These calculated values have been blurred a little, so none is exact

With approximate HSE06, we obtain for N occupying one O site next to a vacant O site in monoclinic ZrO2 a neutral binding energy of 3.11 eV. Calculations on a complex of substitutional aluminum on the silicon sublattice and a vacant silicon site in 3C-SiC with approximate HSE06 (remark: Al_Si–v_Si(-1) can rearrange into a lower defect; Al_Si–v_Si can rearrange into a lower defect) yield a transition level for -1/-2 relative to the VBM of 1.28 eV.